Surrogate-model predictions

1. rhombohedral InSe (0001) covered by tetragonal BaMoO4 (101): estimated r2SCAN+rVV10 work of separation 0.25 J m-2
2. orthorhombic TiGe2 (111) covered by hexagonal Mo2GaC (0001): estimated r2SCAN+rVV10 work of separation 3.85 J m-2